The (110) facet of Li₃MoO₄ (Pc) was studied in an ML model of the study of adsorption in HSE06 (starting from r2SCAN's structures), where its DFT-HSE06 adsorption energy of atomic hydrogen equals -0.02 eV.